Surrogate-model predictions

formula & theory & remark & work of separation W_sep [J/m^2] \\
\hline
ScPd3(111) (Pm-3m)/MgNb2O6(100) (Pbcn) interface & estimated r²SCAN+rVV10 & this method failed a lab check: work of separation & 1.62 \\
Ir3Ge7(110) (Im-3m)/NiAl(110) (Pm-3m) interface & estimated r²SCAN+rVV10 & - & 2.75 \\
PtIn2(110) (Fm-3m)/Ag2GeO3(011) (P2_12_12_1) interface & estimated r²SCAN+rVV10 & this method failed a lab check: work of separation & 1.88 \\
Pnnm NiSb2(010) on Pbca HfO2(010) & estimated r²SCAN+rVV10 & this method failed a lab check: work of separation & 0.83 \\
Zr(10-11) (P6_3/mmc)/Sr2NBr(10-11) (R-3m) interface & estimated r²SCAN+rVV10 & this method failed a lab check: work of separation & 1 \\
R-3m Sr2NI(10-14) on P63/mmc CaIn2P2(10-12) & estimated r²SCAN+rVV10 & - & 1.21 \\
PrMg2(100) (Fd-3m)/GdSb(100) (Fm-3m) interface & estimated r²SCAN+rVV10 & - & 2.01 \\
Pm-3m VTc(110) on Pnma ZrGe(010) & estimated r²SCAN+rVV10 & - & 4 \\
Sr(001) deposited on Y-terminated YB2(11−21) (aluminium diboride structure) & estimated r²SCAN+rVV10 & this method has passed no lab check, and failed one on pairs that react & 1.05 \\
P63/mmc Ta4AlC3(0001) on Fm-3m Au(111) & estimated r²SCAN+rVV10 & - & 3.92 \\
P4132 Mo3Al2C(110) on P63/mmc Er(0001) & estimated r²SCAN+rVV10 & - & 3.63 \\
Cs2SnCl6(110) (Fm-3m)/LaAlO3(10-14) (R-3c) interface & estimated r²SCAN+rVV10 & - & 0.39 \\
TiB2(0001) (P6/mmm)/YSi2(10-11) (P6/mmm) interface & estimated r²SCAN+rVV10 & - & 3.8 \\
NiTe2(0001) (P-3m1)/CuInS2(110) (I-42d) interface & estimated r²SCAN+rVV10 & this method failed a lab check: work of separation & 0.43 \\
Li(110) deposited on BiOCl(001) (matlockite structure) & estimated r²SCAN+rVV10 & this method failed a lab check: a work of adhesion's change between two substrates & 0.92 \\
NiSi(001) (Pnma)/Fe2B(101) (I4/mcm) interface & estimated r²SCAN+rVV10 & - & 3.87 \\